Crystal & Symmetry & Case & Method & Remark & Result \\
\hline
Ni1 Si2 Tm2(031) slab & Immm, #71 & - & ML-DFT (r2SCAN) & - & γ_surf 1.46 J/m² \\
MoBe4C3 & P63/mmc & at 300 K & ML-DFT (r2SCAN) & - & isotopically pure κph 53 W/m-K \\
Ca(001) on YB-ended YB2(11−21) (aluminium diboride structure) & - & - & ML-r²SCAN+rVV10 & this method failed a lab check & W_sep 1.68 J/m² \\
Ca5 Mn2 O13 Ti4 & Cmmm, #65 & - & ML-hybrid DFT (HSE06) & - & estimated energy gap 0.61 eV \\
PtAlNbO6 & P42nm & - & ML-hybrid DFT (HSE06) & - & estimated energy gap 2.60 eV \\
As2 Ga1 Y1 & Pmc21, #26 & - & ML-DFT (r2SCAN) & - & optical permittivity ε_opt 13.4 \\
Hf3 Nd3 O14 Sb1 Sn1 & P3121, #152 & - & ML-hybrid DFT (HSE06) & 4f levels left out & estimated energy gap 3.69 eV \\
amorphous Ti61Y39 & - & - & ML-DFT (r2SCAN) & a learned potential made the glass & material density 4.47 g/cm3 \\